{"compound": "Sn2Sc3", "space_group": "C2/m", "method": "ML-r²SCAN", "lowest principal unscreened plasma frequency [eV]": 1.76}